A fitted model's guesses for known or invented materials (not simulated directly)

[ML-r2SCAN+rVV10] Cd (0001)–TiSi-terminated Mn5Si3-structured Ti5Si3 (10−11) interface (remark: this method failed a lab check): work of separation (WoS) = 1.89 J m-2
[ML-r2SCAN+rVV10] Li(110) on Hf-ended HfB2(0001) (aluminium diboride structure) (remark: this method failed a lab check): work of separation (WoS) = 2.15 J m-2
[ML-r2SCAN+rVV10] TiAl (101)–fluorite-structured CdF2 (111) interface (remark: this method failed a lab check): work of separation (WoS) = 1.57 J m-2
[ML-r2SCAN+rVV10] Cr (110)–orthorhombic perovskite-structured NaTaO3 (120) interface (remark: this method failed a lab check): work of separation (WoS) = 1.66 J m-2